We take the ML-estimated Poisson's ratio ν of B2Mn2N to be 0.22.